Estimated by a model fitted to DFT

crystal; symmetry; system; functional; result
o-HfO2; Pca2_1, #29; pair made of a strontium-for-hafnium substitution and cobalt at an interstitial site; surrogate HSE06; binding energy for EF at the CBM (> 0 is attractive) -0.17 eV
baddeleyite (O2Zr); -; pair made of a beryllium-for-zirconium substitution and a silicon-for-zirconium substitution; surrogate HSE06; binding energy for (Be_Zr–Si_Zr)^{1+} formed from Be_Zr^{1+} + Si_Zr^{0} (> 0 is attractive) 1.14 eV